Machine-learning estimates, not calculations

ML-HSE06 run on HfO2 (Pca21), Ba on Hf's site next to a vacancy of Hf (remark: shallow levels aren't counted) finished: (0/−2) thermodynamic transition level above the valence band edge = 1.69 eV
ML-predicted HSE06 run on monoclinic ZrO2 (P21/c), Ba on Zr's site next to interstitial F finished: E_bind (positive if bound) for neutral pair from neutral constituents = 1.53 eV